Estimates for ideal, clean interfaces

formula  functional  remark  ideal work of separation [J m-2]
Pm-3m YPd3(111) on Fm-3m Pt(100)  estimated r²SCAN+rVV10  -  3.89
B-terminated MgB₂(10−14)/Ga(010) interface  estimated r²SCAN+rVV10  this method has passed no lab check, and failed one on pairs that react  1.76
P6₃/mmc Ti₃AlC₂(0001) deposited on P6₃/mmc Tb(10-10)  estimated r²SCAN+rVV10  -  2.85
Fm-3m K₂PdCl₆(111) deposited on R-3m Ba₂NF(01-12)  estimated r²SCAN+rVV10  -  1.05
P2₁/c As₂Se₃(010) deposited on Fm-3m Li₂Se(110)  estimated r²SCAN+rVV10  -  0.39
Pnma Ni₂Si(001) deposited on R-3m SmSI(0001)  estimated r²SCAN+rVV10  this method failed a lab check: work of separation  0.51
rutile-type TiO₂(101)/Pb(111) interface  estimated r²SCAN+rVV10  this method failed a lab check: a work of adhesion's change between two substrates  0.47
Fm-3m Co₂MnAl(100) deposited on F-43m InP(100)  estimated r²SCAN+rVV10  this method failed a lab check: work of separation  2.97
Cmcm NbB(001) deposited on I4/mmm In(101)  estimated r²SCAN+rVV10  -  2.48
Fd-3m SrPd₂(100) deposited on P-3m1 Ce₂N₂Se(01-11)  estimated r²SCAN+rVV10  this method failed a lab check: work of separation  1.54
P63/mmc RhTe(10-10) on Fm-3m Rb2TeCl6(110)  estimated r²SCAN+rVV10  this method failed a lab check: work of separation  0.17
P63/mmc Tl(10-11) on P63/mmc Mg(0001)  estimated r²SCAN+rVV10  -  1.05
I4/m Nb₅Se₄(100) deposited on P-31m Ta₂N(10-10)  estimated r²SCAN+rVV10  -  1.47
P4₂/mnm TiO₂(100) deposited on C2/m BaBiO₃(111)  estimated r²SCAN+rVV10  -  1.45
Cmcm ScGe2(021) on Fm-3m Co(110)  estimated r²SCAN+rVV10  -  3.46
P-3m1 Zr₅Te₆(11-20) deposited on Fm-3m Pd(111)  estimated r²SCAN+rVV10  -  3.17
Pm-3m BaMoO₃(110) deposited on F-43m CuBr(110)  estimated r²SCAN+rVV10  this method failed a lab check: work of separation  0.93
Ama2 Sr₂GeSe₄(010) deposited on R3m GeTe(11-20)  estimated r²SCAN+rVV10  -  0.52
P3₁21 BeF₂(10-10) deposited on I-42d CuInS₂(103)  estimated r²SCAN+rVV10  -  0.9
Fd-3m TiW(110) [bcc (110)] deposited on I4/mmm Cs₂HgO₂(001)  estimated r²SCAN+rVV10  this method failed a lab check: work of separation  0.52
MoSi₂(110)/Pt₃Sn(111) interface  estimated r²SCAN+rVV10  this method has passed no lab check, and failed one on pairs that react  3.56
Cmcm ScGe(111) deposited on P6/mmm YCu₅(10-10)  estimated r²SCAN+rVV10  -  2.28
P6₃/mmc ScTe(10-10) deposited on R-3m Cs₂O(0001)  estimated r²SCAN+rVV10  this method failed a lab check: work of separation  0.27
I4/mcm Co₂B(211) deposited on P6₃/mmc Re(10-10)  estimated r²SCAN+rVV10  -  5